# ML estimates for known or invented materials

Compound; Symmetry; Functional; Result
Cu3NbS4(100)/Nb2O5(100) stack; -; ML-r²SCAN+rVV10; closest atomic contact across the interface 1.97 Å
Mn2NiAu; I4/mmm; ML-r2SCAN; DOS(EF) 0.352 per eV per atom